ML estimates for possibly hypothetical materials.

ML-r2SCAN run on WLaO3 (space group P21/c), neutral W vacancy, W-rich finished: formation energy = 0.16 eV
ML-r2SCAN+D3 run on amorphous Sb41Si20Se36Te3 (remark: a learned potential made the glass) finished: estimated gap without tail states = 1.30 eV
ML-r2SCAN run on largely disordered ScTc gate electrode on a-Al2O3, with 2 interfacial O atoms per nm² (remark: a learned potential made the glass; this method failed a lab check) finished: effective work function = 3.43 eV
ML-r2SCAN+rVV10 with HSE06 band edges run on tetragonal HgCdTe2(100) [zincblende (110)]/trigonal Tm2O2S(01-11) (remark: 4f levels left out) finished: valence offset (film less substrate) = 1.35 eV